Estimates, from a fitted model

# ML-estimated highest optical phonon frequency [cm-1]
Cd3 Fe11 Ga3 O24 is 713
Ti2SbB2 is 701
Bi2 Ge1 Se4 is 191
Rb2TiF6 is 636
O2 Rb1 Tb1 is 464
Al1 Lu1 Pt1 is 301
F2 H1 Mg2 O3 P1 is 2103
La3 Pb1 Si1 is 238
orthorhombic Er2 S4 Sr1 (#62) is 319
Ag1 P2 Sb1 Se6 is 452
CsS2 is 545
DyCu₀.₈Tl₀.₂S₂ is 315
Ba2Sm3TaO9 is 706
H3 Li1 O6 S2 is 2337
F3 Ge3 S4 Sb1 is 575
Ba2 I1 Li1 O6 is 702
Pr₂.₇Ce₀.₃GaN₀.₉₂₄O₀.₁₄ is 399
rhombohedral As1 In1 Ni2 O6 (#146) is 762
Ti0.23FeH1.9Pd0.77 (Cmmm) is 1115
Bi2GeS4 (Pnma) is 333
B3 Rb2 S8 Sb1 is 866
K2NaIn0.97Ce0.03F6 is 527
Eu2 O10 Rb2 Ti3 is 787
LaTeO4 is 759